Machine-learning estimates, not calculations

[estimated r²SCAN+rVV10] cobalt disilicide (110) grown on LaMg₃ (111): ideal work of separation (W_sep) = 3 J m⁻²